Learned estimates of DFT results for real and hypothetical materials (not simulated directly)

Compound & Space group & Case & Functional & Remark & Result \\
\hline
Si$_2$Se$_3$ & C2/m, no. 12 & - & ML-DFT-HSE06 & - & predicted band gap 2.70 eV \\
Ti$_8$Ge$_3$N$_6$ & P-6m2, no. 187 & - & ML-DFT-r2SCAN & - & predicted band gap 0.00 eV \\
Sr/diamond(111) metal-semiconductor junction & - & - & ML-r2SCAN with HSE06 band edges & this method failed a lab check & Φ$_{Bn}$ 3.82 eV \\
non-crystalline tantalum lithium indium oxide (Li/(Ta+Li+In) = 0.16, In/(Ta+Li+In) = 0.06) & - & - & ML-DFT-r2SCAN & a learned potential made the glass & dielectric constant κ (static) 18.2 \\
a-HfO$_2$–YTl interface, interfacial oxygen 2 nm⁻² & - & - & ML-DFT-r2SCAN & a learned potential made the glass; this method failed a lab check & effective work function (EWF) 3.42 eV \\
La$_2$Ga$_8$Ni$_9$Au$_3$ & Cm, no. 8 & - & ML-DFT-r2SCAN & - & incompressibility 128 GPa \\
non-crystalline Ge–Si–Sb–Te (9 at.% Ge, 15 at.% Si, 26 at.% Sb and 50 at.% Te) & - & - & ML-r2SCAN+rVV10 & a learned potential made the glass & per-atom formation energy 0.05 eV per atom \\
β-Al0.5In0.5GaO3/β-Al0.5Ga1.5O3 on β-Al1.5Ga0.5O3(001) & - & - & an ML model of a dielectric-dependent hybrid + SOC & this method failed a lab check & valence band offset of β-Al$_{0.5}$In$_{0.5}$GaO$_3$ with respect to β-Al$_{0.5}$Ga$_{1.5}$O$_3$ 0.33 eV \\
LaCrMoO6 & P-31c & (10-11) surface & ML-r2SCAN+U & - & ionisation energy 5.44 eV \\
interface of β-AlGaO$_3$ with β-(Al$_x$Ga$_{1-x}$)$_2$O$_3$ (x = 0.75) on a (010) β-Ga$_2$O$_3$ substrate & - & - & an ML model of a dielectric-dependent hybrid + SOC & this method failed a lab check & valence band offset of β-AlGaO$_3$ with respect to β-Al$_{1.5}$Ga$_{0.5}$O$_3$ 0.13 eV \\
Na$_3$AlS$_3$ & P2$_1$/c, no. 14 & - & ML-DFT-r2SCAN & - & predicted band gap 3.85 eV \\
SrNi$_4$SnRh$_2$Au$_3$ & C2/m, no. 12 & - & ML-DFT-r2SCAN & - & ΔE$_f$ -0.18 eV per atom \\
I4$_1$/amd HfSiO$_4$(101)/R-3m KICl$_2$(11-20) stack & - & - & ML-r2SCAN+rVV10 with HSE06 band edges & - & valence band offset of HfSiO$_4$ with respect to KICl$_2$ -0.58 eV \\
film of Fm-3m TiN(100) on P2$_1$ Te$_2$O$_5$(001) & - & - & ML-r2SCAN+rVV10 & this method failed a lab check & work of separation 1.75 J/m² \\
amorphous Ba58W22Al14Ge6 oxide & - & - & ML-r2SCAN+rVV10 & a learned potential made the glass & mass per unit volume 5.46 g/cm³ \\
film of P6/mmm TaB$_2$(10-11) on Fm-3m LiH(100) & - & - & ML-r2SCAN+rVV10 & this method failed a lab check & work of separation 0.91 J/m² \\
Cs$_2$NiAg$_2$ & Immm, no. 71 & - & ML-DFT-r2SCAN & - & bulk resistivity at room temperature 42.8 μΩ cm \\
YScFe35HgPd21 & P-1 & (-111) surface & ML-DFT-r2SCAN & - & E$_{vac}$ − E$_F$ 4.35 eV \\
La$_2$Y$_4$Sc$_3$Cr$_3$Se$_6$S$_{12}$(201) surface & P-1, no. 2 & from the bulk band edges & ML-DFT-HSE06 & - & ionisation energy 6.08 eV \\
non-crystalline Si–P–O (29 at.% Si, 43 at.% P and 28 at.% O) & - & - & ML-r2SCAN+D3 & a learned potential made the glass & ΔE$_{form}$ -1.00 eV per atom \\
Sn$_2$TaO$_6$(210) surface & Pnna, no. 52 & from the bulk band edges & ML-DFT-HSE06 & - & ionisation energy 6.25 eV \\
Sr3Ti2O7 & I4/mmm & Tm on Sr's site & ML-DFT-HSE06 & further charges may be stable; 4f levels left out & trap level E$_t$ − E$_v$ (+/0) 3.53 eV \\
ThNi$_2$Sn$_2$(112) surface & P4/nmm, no. 129 & - & ML-DFT-r2SCAN & - & OH adsorption energy (r2SCAN) -1.64 eV \\
SrSnO3/KTa0.75Sb0.25O3 on LaScO3(001) & - & - & an ML model of a dielectric-dependent hybrid + SOC & this method failed a lab check & valence band offset of SrSnO$_3$ with respect to KTa$_{0.75}$Sb$_{0.25}$O$_3$ -0.31 eV \\
interface of In$_{0.8125}$Al$_{0.125}$Ga$_{0.0625}$As with Al$_{0.5}$Ga$_{0.5}$As$_{0.75}$P$_{0.25}$ on a (001) GaAs substrate & - & - & ML-HSE06 + SOC & this method failed a lab check & valence band offset of In$_{0.8125}$Al$_{0.125}$Ga$_{0.0625}$As with respect to Al$_{0.5}$Ga$_{0.5}$As$_{0.75}$P$_{0.25}$ 0.56 eV \\
MgZr3Be6BRu & Pca21 & - & ML-r2SCAN+rVV10 & - & ΔE$_f$ -0.34 eV per atom \\
monolayer PtSe2 on CoSi2(111) & - & - & ML-r2SCAN+rVV10 with HSE06 band edges & this method failed a lab check & Φ$_{Bn}$ 0.89 eV \\
Ba$_2$LaGd$_2$MnBi$_6$ & P-6m2, no. 187 & - & ML-r2SCAN+rVV10 & - & predicted band gap 0.00 eV \\
non-crystalline TiAlGeO$_x$ (Ti:Al:Ge = 44:38:18) & - & - & ML-r2SCAN+rVV10 & a learned potential made the glass & per-atom formation energy -2.96 eV per atom \\
Fm-3m Cu(100) on Fm-3m Rb2IrCl6(100) & - & - & ML-r2SCAN+rVV10 with HSE06 band edges & this method failed a lab check & Φ$_{Bn}$ 0.50 eV \\
Ge$_3$H$_2$O$_4$ & P4$_1$2$_1$2, no. 92 & - & ML-r2SCAN+rVV10 & - & conduction-band effective mass 2.28 m_e \\
V/AlSb(001) metal-semiconductor junction & - & - & ML-DFT-r2SCAN & - & interfacial energy per unit area (γ$_{int}$) 0.76 J/m² \\